TbNb4S8 (P6_3/mmc) was studied in ML-r²SCAN (remark: without LO-TO splitting), where its highest optical phonon frequency at Γ equals 416 1/cm.